## Sc6CoTe2 (space group P-62m)
ML-r²SCAN results
elastic constant (C13): 48 GPa

## Ba3Sr6CaNi2Ge6O24 (space group C2/c), T = 300 K
ML-r²SCAN results
heat capacity weighted anharmonic linewidth percent of frequency: 3.69

## BaIn2Sn9Rh (space group C2)
ML-r²SCAN results
elastic constant (C11): 75 GPa

## Ni3FeCr4Te8 (space group Pm)
ML-r2SCAN+rVV10 results
largest atomic moment: 3.52 μB